Estimates for ideal, clean interfaces

Task: estimate the estimated r²SCAN+rVV10 result for tetragonal SnO2(101)/monoclinic SrGa4O7(100).
Answer: ideal work of separation (W_sep) 2.04 J m-2

Task: estimate the estimated r²SCAN+rVV10 result for a Sr(001)/Ta2C(0001) stack (remark: this method has passed no lab check, and failed one on pairs that react).
Answer: separation work 1.87 J m-2

Q: What does estimated r²SCAN+rVV10 give for cubic VIr3(110)/orthorhombic CdP2(110) (remark: this method failed a lab check: work of separation)?
A: The ideal work of separation (W_sep) is 2.87 J m-2.

Task: estimate the estimated r²SCAN+rVV10 result for trigonal Ta2C(0001)/tetragonal Gd2BiO2(001).
Answer: ideal work of separation (W_sep) 3.1 J m-2

Task: estimate the estimated r²SCAN+rVV10 result for hexagonal Nd(0001)/cubic LiTl(110).
Answer: ideal work of separation (W_sep) 1.55 J m-2

Task: estimate the estimated r²SCAN+rVV10 result for tetragonal HgI2(001)/tetragonal PrSF(001).
Answer: ideal work of separation (W_sep) 0.24 J m-2

Q: What does estimated r²SCAN+rVV10 give for cubic Pd(100)/cubic PrCd(111)?
A: The ideal work of separation (W_sep) is 3.85 J m-2.

Task: estimate the estimated r²SCAN+rVV10 result for cubic CoAl(110)/rhombohedral PdCoO2(0001).
Answer: ideal work of separation (W_sep) 5.06 J m-2